Machine-learned estimates follow: all values approximate what the named method would give, and none is a calculation or measurement. Some random noise has been added.

When the Eu/SiGe(001) heterointerface hosting Ag at an interstitial site (remark: an idealized interface) is treated with ML-r2SCAN, the solute segregation energy (energy with the dopant at its preferred interface site less that with it in the semiconductor) is -3.2 eV.
The interface segregation energy for an interface between RhSi and Si(110) containing interstitial Au (remark: an idealized interface), according to ML-r2SCAN, is -2.57 eV.
Evaluating the bulk-to-interface segregation energy for a single Ru interstitial at the Ge(110) face beneath a layer of W (remark: an idealized interface) with ML-r2SCAN gives -3.3 eV.
The ML-r2SCAN prediction for the interfacial segregation energy (energy at the preferred interface site, taking the semiconductor interior as zero) of Sb at a site normally held by Ge at the boundary between Ge(001) and a film of HfRh (remark: an idealized interface) is about -0.9 eV.
ML-r2SCAN puts the segregation energy (best interface site versus semiconductor bulk, negative values favour pile-up) for an extra Ta atom between lattice sites at the interface of Si(111) with an overlayer of Hf3Si2 (remark: an idealized interface) at -2.7 eV.
Property: interface segregation energy (referenced to the dopant inside the semiconductor, negative if the best interface site attracts it); system: an interstitial F atom at the Si(110) face beneath a layer of NiSi2 (fluorite type) (remark: an idealized interface); ML-r2SCAN value: -0.38 eV.
Question: For an extra Pt atom between lattice sites located at the Si(001)/amorphous La0.8Si0.2O1.6 boundary (remark: an idealized interface; a learned potential made the glass), what is the interfacial segregation energy in ML-r2SCAN? Answer: -0.6 eV.
For a substitutional In atom sitting between the CaGe (CrB type) film and the SiGe(001) surface (remark: an idealized interface), the ML-r2SCAN segregation energy (dopant energy at the best interface site minus that inside the semiconductor) is -0.7 eV.
Using ML-r2SCAN, we find that the segregation energy (negative when the best interface site is more stable than a site inside the semiconductor) for N at a site normally held by Ge at the interface between TiSi2 and Ge(001) (remark: an idealized interface) is about -2.2 eV.
If ML-r2SCAN is used for a single Be atom replacing Si at the junction of PtGe2 and Si(001) (remark: an idealized interface), the resulting segregation energy is about -1.47 eV.
Density functional theory with ML-r2SCAN puts the interface segregation energy (referenced to the dopant inside the semiconductor, negative if the best interface site attracts it) for the vanadium interstitial at the buried interface of ScGa2-covered Si(001) (remark: an idealized interface) at -2.1 eV.
We consider an interstitial Cu atom where PtGe2 meets Ge(111) (remark: an idealized interface), for which the ML-r2SCAN segregation energy (negative when the best interface site is more stable than a site inside the semiconductor) is about -1.39 eV.
The bulk-to-interface segregation energy that ML-r2SCAN assigns to Bi on the Si sublattice at the ScSi (CrB type)/SiGe(001) interface (remark: an idealized interface) is about -0.9 eV.
We report the ML-r2SCAN best-site segregation energy (interface minus semiconductor interior) for the N_i defect at the PdGe/Si(111) interface (remark: an idealized interface) as -0.89 eV.
What does ML-r2SCAN give for the interface segregation energy (referenced to the dopant inside the semiconductor, negative if the best interface site attracts it) of the Na/Ge(111) heterointerface hosting Se on the Ge sublattice (remark: an idealized interface)? -2.1 eV.
The ML-r2SCAN number for the dopant segregation energy (positive if the dopant prefers the semiconductor interior to every interface site) of B occupying one Si site at the interface of Nb3Ge (A15) on SiGe(110) (remark: an idealized interface) is -0.7 eV.
The short answer is that the ML-r2SCAN segregation energy (dopant energy at the best interface site minus that inside the semiconductor) for Pt2Ge on Si(001) with an extra Au atom between lattice sites at the interface (remark: an idealized interface) is about -2.46 eV.
